Estimated by a model fitted to DFT

surrogate HSE06 run on 2H-WSe2 in P63/mmc, Li on W's site next to Nb on W's site (remark: shallow levels aren't counted) finished: thermodynamic charge transition level (0/-1) from the valence band = 0.43 eV
ML-predicted HSE06 run on HfO2 in Pca21, nearest-neighbour configuration of substitutional O on the Hf site and the Na_i defect (remark: shallow levels aren't counted) finished: transition level above valence band (-2/-3) = 4.07 eV
ML-HSE06 run on wurtzite GaN in P63mc, Mg_Ga-Sr_Ga pair (remark: shallow levels aren't counted) finished: transition level above valence band (0/-1) = 0.68 eV
ML-predicted HSE06 run on α-quartz SiO2, S_O-N_i complex (remark: shallow levels aren't counted) finished: thermodynamic charge transition level (+1/0) from the valence band = 3.4 eV
ML-predicted HSE06 run on 4H-SiC, La atom occupying a Si site paired with a Ni atom at an interstitial site (remark: shallow levels aren't counted) finished: position of the +1/0 level above the VBM = 0.92 eV
estimated HSE06 run on bromellite (BeO), 1NN complex of the Be vacancy with the N_i defect (remark: shallow levels aren't counted) finished: 0/-1 thermodynamic level (from VBM) = 2.63 eV
ML-estimated HSE06 run on C-type Y2O3, extra C atom between lattice sites paired with Zr at a site normally held by Y at nearest-neighbour distance (remark: shallow levels aren't counted) finished: transition level above valence band (-1/-2) = 5.55 eV
ML-estimated HSE06 run on monoclinic ZrO2, nearest-neighbor pair of a K_i interstitial and a Nb_Zr substitution (remark: shallow levels aren't counted) finished: transition level above valence band (+2/+1) = 3.59 eV
ML-HSE06 run on wurtzite AlN, nearest-neighbour pair of one Ag atom in place of a host Al atom and the Li_Al substitutional defect (remark: shallow levels aren't counted) finished: thermodynamic -3/-4 level above the valence band = 3.54 eV
surrogate HSE06 run on diamond cubic Si in Fd-3m, substitutional Sn on the Si site and Cl at a site normally held by Si side by side (remark: shallow levels aren't counted) finished: location of ε(+1/0) above the valence band edge = 0.98 eV
ML-predicted HSE06 run on zinc-blende GaAs, 1NN complex of Na at a site normally held by Ga with Mg at a site normally held by Ga (remark: shallow levels aren't counted) finished: energy of the 0/-1 transition above the valence band top = 0.15 eV
ML-HSE06 run on hafnon (HfSiO4), In_Si-Ti_Hf complex (remark: shallow levels aren't counted) finished: thermodynamic +1/0 level above the valence band = 0.38 eV
surrogate HSE06 run on antiferrodistortive SrTiO3, N interstitial paired with C on the O sublattice at nearest-neighbour distance (remark: shallow levels aren't counted) finished: transition level above valence band (+3/+1) = 2.62 eV
estimated HSE06 run on rhombohedral perovskite LaAlO3, 1NN complex of the Co interstitial with the Li-on-La substitution (remark: shallow levels aren't counted) finished: transition level above valence band (+1/0) = 1.64 eV
estimated HSE06 run on zinc-blende InP, P at a site normally held by In and the K-on-In substitution side by side (remark: shallow levels aren't counted) finished: (+2/+1) level measured from the valence band maximum = 0.06 eV
surrogate HSE06 run on α-Al2O3, fluorine in place of one oxygen atom paired with phosphorus on the aluminum site (remark: shallow levels aren't counted) finished: E(-1/-3) − E_VBM = 6.76 eV
estimated HSE06 run on β-Ga2O3, S on O's site next to interstitial N (remark: shallow levels aren't counted) finished: +1/0 level, VBM-referenced = 2.69 eV
ML-estimated HSE06 run on zinc-blende AlAs, 1NN complex of one Cl atom in place of a host As atom with the Si-on-As substitution (remark: shallow levels aren't counted) finished: +1/0 ionization level above the VBM = 1.68 eV
estimated HSE06 run on hexagonal La2O3, first-neighbour pair formed by Mo on the La sublattice and Ta on the La sublattice (remark: shallow levels aren't counted) finished: transition level above valence band (+1/0) = 4.28 eV
ML-estimated HSE06 run on diamond, Si_C-Li_i pair (remark: shallow levels aren't counted) finished: transition level above valence band (0/-1) = 4.41 eV
ML-predicted HSE06 run on zinc-blende SiGe, nearest-neighbour pair of the P_Si substitutional defect and a single Si interstitial, an ordered alloy (remark: shallow levels aren't counted) finished: thermodynamic +3/+1 level above the valence band = 0.02 eV
estimated HSE06 run on bixbyite In2O3 in Ia-3, nearest-neighbor pair of Si on the In site and Ca on the In site (remark: shallow levels aren't counted) finished: thermodynamic +1/0 level above the valence band = 0.7 eV
estimated HSE06 run on 2H-WS2, vacancy of W next to interstitial Co (remark: shallow levels aren't counted) finished: thermodynamic 0/-1 level above the valence band = 0.24 eV